Surrogate-model predictions

* fcc Au(111)/cubic Li2S(110) interface: ML-r²SCAN+rVV10 (remark: this method failed a lab check: work of separation) work of interfacial separation 0.78 J/m2
* rhombohedral Al2O3(01-12)/tetragonal Ba2HfS4(001) interface: ML-r²SCAN+rVV10 work of interfacial separation 1.07 J/m2
* P63/mmc Ti2InN(10-10) on R-3m PdCoO2(01-12): ML-r²SCAN+rVV10 work of interfacial separation 2.18 J/m2
* Imma BaAg2(011) on Cmcm SrSn(001): ML-r²SCAN+rVV10 work of interfacial separation 1.27 J/m2
* Pt(111) deposited on fluorite-type CoSi2(110): ML-r²SCAN+rVV10 (remark: this method has passed no lab check, and failed one on pairs that react) work of separation (WoS) 4.44 J/m2
* fcc Co(111)/cubic CsAu(110) interface: ML-r²SCAN+rVV10 (remark: this method failed a lab check: work of separation) work of interfacial separation 1.23 J/m2
* C15 LuIr2(110)/α-W(110) interface: ML-r²SCAN+rVV10 work of interfacial separation 5.06 J/m2
* P-6m2 WN(0001) on Pm-3m LaSn3(100): ML-r²SCAN+rVV10 work of interfacial separation 3.51 J/m2
* hexagonal Tc(0001)/cubic NaCl(100) interface: ML-r²SCAN+rVV10 (remark: this method failed a lab check: work of separation) work of interfacial separation 0.48 J/m2
* Pd(001) deposited on rutile-type IrO2(101): ML-r²SCAN+rVV10 (remark: this method has passed no lab check, and failed one on pairs that react) work of separation (WoS) 2.52 J/m2
* R-3m PdCoO2(01-15) on Cmcm NbB(010): ML-r²SCAN+rVV10 work of interfacial separation 4.25 J/m2
* monoclinic Pt6Si5(001)/α-W(100) interface: ML-r²SCAN+rVV10 work of interfacial separation 5 J/m2
* half-Heusler TaRuSb(110)/pyrochlore La2Zr2O7(110) interface: ML-r²SCAN+rVV10 work of interfacial separation 1.13 J/m2
* B2 TiTc(100)/P-AuBr(001) interface: ML-r²SCAN+rVV10 (remark: this method failed a lab check: work of separation) work of interfacial separation 2.36 J/m2
* hexagonal TaSi2(10-10)/cubic CuCl(110) interface: ML-r²SCAN+rVV10 (remark: this method failed a lab check: work of separation) work of interfacial separation 1.93 J/m2
* hexagonal YGa2(0001)/rutile RuO2(101) interface: ML-r²SCAN+rVV10 work of interfacial separation 3.94 J/m2
* trigonal CaZn2P2(0001)/rhombohedral Ba3Nb2O8(0001) interface: ML-r²SCAN+rVV10 work of interfacial separation 0.46 J/m2
* P4/mmm MnPt(110) on Pmmn Cu3Al(100): ML-r²SCAN+rVV10 work of interfacial separation 3.38 J/m2
* monoclinic Pb2O3(100)/cubic ZnSe(110) interface: ML-r²SCAN+rVV10 work of interfacial separation 0.84 J/m2
* orthorhombic W2C(010)/SnSe(100) [Pnma] interface: ML-r²SCAN+rVV10 (remark: this method failed a lab check: work of separation) work of interfacial separation 2.08 J/m2
* tetragonal BaSe3(100)/zircon-type YVO4(100) interface: ML-r²SCAN+rVV10 work of interfacial separation 0.39 J/m2
* orthorhombic W2C(010)/fcc Cu(100) interface: ML-r²SCAN+rVV10 work of interfacial separation 3.84 J/m2
* cubic CdSe(110)/orthorhombic Ca2Si(100) interface: ML-r²SCAN+rVV10 work of interfacial separation 1.22 J/m2
* cubic FeNi3(100)/cubic LaTe(100) interface: ML-r²SCAN+rVV10 work of interfacial separation 2.15 J/m2